Zn(NH2)Cl [Pna21] by ML-DFT (r2SCAN) -> effective mass of holes 2.58 m0
RbMnBi [P4/nmm] by ML-r2SCAN+rVV10 -> average LTC at 300 K excluding isotope scattering, from r2SCAN Boltzmann transport calculations 2.43 W/(m K)